Estimates from a network trained on simulations for materials that may not exist (not calculations)

Calculations on Na3Tl3HfO8 (space group R-3m, rhombohedral) with ML-r2SCAN yield a m_e* in the ab plane of 0.3 m0.